# ML estimates (not simulated directly)

We ran ML-r2SCAN+rVV10 on Sc6PdBr10 (P-1) and found that its zero-point vibrational energy is 26 meV atom⁻¹.

We ran ML-DFT-r2SCAN on Li₃Sc₃In₂Ag₂S₁₀ (P2₁/c) and found that its zero-point vibrational energy is 37 meV atom⁻¹.

When ErV₃B₄ (P6₃/m) is calculated with ML-DFT-r2SCAN, the zero-point vibrational energy is 77 meV atom⁻¹.

We ran ML-DFT-r2SCAN on BaInAl (Pnma) and found that its zero-point vibrational energy is 23 meV atom⁻¹.

When NpSnSe₂O₆F₂ (P2₁/c) is calculated with ML-r2SCAN+U, the zero-point vibrational energy is 60 meV atom⁻¹.

When Ta₆Al₇ (R3̄m) is calculated with ML-DFT-r2SCAN, the zero-point vibrational energy is 41 meV atom⁻¹.

We ran ML-r2SCAN+rVV10 on Ba₃VBS₇ (Pnma) and found that its zero-point vibrational energy is 42 meV atom⁻¹.

When Sr₂LuNbO₆ (P2₁/c) is calculated with ML-DFT-r2SCAN, the zero-point vibrational energy is 56 meV atom⁻¹.

When BaSrSc₂F₁₀ (I4/mmm) is calculated with ML-DFT-r2SCAN, the zero-point vibrational energy is 49 meV atom⁻¹.

When Fe4GaAl5 (P4/mmm) is calculated with ML-DFT-r2SCAN, the zero-point vibrational energy is 46 meV atom⁻¹.

We ran ML-DFT-r2SCAN on Lu3Sc7Si9O33 (I-4m2) and found that its zero-point vibrational energy is 87 meV atom⁻¹.

When Ba7Au(BO3)6 (R-3) is calculated with ML-DFT-r2SCAN, the zero-point vibrational energy is 80 meV atom⁻¹.

When Cs3Y(BO3)2 (Pnnm) is calculated with ML-DFT-r2SCAN, the zero-point vibrational energy is 73 meV atom⁻¹.

When Sc₃AsPS (R3̄m) is calculated with ML-DFT-r2SCAN, the zero-point vibrational energy is 41 meV atom⁻¹.

When SrGe (Cmcm) is calculated with ML-DFT-r2SCAN, the zero-point vibrational energy is 22 meV atom⁻¹.

We ran ML-DFT-r2SCAN on Nb₃Ni₅ (Cmmm) and found that its zero-point vibrational energy is 34 meV atom⁻¹.